Values estimated by a neural network for materials that may not exist:

TiAl₃(112) (I4/mmm) deposited on MgPSe₃(0001) (R-3) was studied in ML-r2SCAN+rVV10 with HSE06 band edges (remark: this method failed a lab check), where its Schottky barrier height for electrons equals 1.47 eV.
Within ML-r2SCAN+rVV10 with HSE06 band edges, Al(111) (Fm-3m) deposited on InGaSb₂(100) (P-4m2) [zincblende (110)], coincidence cell 2 (remark: this method failed a lab check) is found to have a Schottky barrier height for electrons of -0.02 eV.